However they are worded, all statements below give machine-learned estimates of the named method's results, not calculations or measurements. Some random noise has been added.

Within ML-estimated DFT-r2SCAN, the bulk-to-interface transfer energy (dopant energy at the best interface site minus that in the semiconductor) for the Li/Ge(111) interface with an extra C atom between lattice sites (remark: an idealized interface) comes to -2.5 eV.
Our ML-estimated DFT-HSE06 estimate of the association energy (> 0 is attractive) for neutral defects for Fe substituting for Si paired with the Mn interstitial (Fe_Si–Mn_i) in zirconium silicate (ZrSiO4) (I41/amd) is 5.2 eV.
For S replacing Ge neighboring an interstitial F atom (S_Ge–F_i) in zinc-blende SiGe (ordered mixed crystal), the association energy for neutral defects (positive means attraction) expected from ML-estimated DFT-HSE06 is 2.4 eV.
With ML-estimated r2SCAN+rVV10, the relaxed adhesion energy (work per area to split the interface, minimized over which surface keeps the impurity) for the W(110)/α-cristobalite-type SiO2(101) interface after the addition of 13.5 atoms of H per square nanometre (remark: this method failed a lab check: a work of adhesion's change between two substrates) is 0.4 J/m2.
Modelling the Ti(0001)/BaO-terminated BaZrO3(001) boundary decorated with Si at 0.54 monolayer coverage (remark: this method failed a lab check: a work of adhesion's change between two substrates) with ML-estimated r2SCAN+rVV10, one finds that the relaxed separation energy per unit area is 1.30 J/m2.
The ML-estimated DFT-r2SCAN prediction for the separation energy per unit area (after relaxation, impurity kept on the side that minimizes the energy) of Ni(111) on RuO2(110) with Mg at a coverage of 0.20 ML trapped beneath the film (remark: not checked against measurements) is 1.48 J/m2.
For a Pt interstitial adjacent to a Ni interstitial in corundum (aluminum oxide), the binding energy (positive if they attract) (between neutral defects) expected from ML-estimated DFT-HSE06 is 2.1 eV.
The ML-estimated r2SCAN+rVV10 result for the relaxed adhesion energy (work per area to split the interface, minimized over which surface keeps the impurity) of the Zn(0001)/W-terminated WC(0001) junction incorporating 2.0 atoms of B per square nanometre (remark: this method has passed no lab check, and failed one on pairs that react) is 2.8 J/m2.
